Machine-learning estimates for real and hypothetical materials (not calculations):

We ran ML-r2SCAN+U and HSE06 on Cs2TeCl2F4 in C2/c and found that its ε_ion is 6.